Estimates, from a fitted model

# ML-estimated phononic thermal conductivity [W/mK]; ML-estimated highest phonon frequency [cm⁻¹]; ML-estimated enthalpy of formation [eV per atom]
O7SeSi3Ti 4.24, 1180, -2.8
YMn2B2 25.9, 606, -0.47
Cu<sub>2</sub>GeSe<sub>2.39</sub>S<sub>0.61</sub> 2.45, 353, -0.31
HoPtSb 3.40, 170, -1.3
FeGeTe3 1.72, 282, -0.18
Ti<sub>2</sub>AsN 14.5, 547, -1.3
MgGeP<sub>2</sub> 17.0, 404, -0.41
BeMg<sub>2</sub>Sb<sub>2</sub> 2.67, 388, -0.31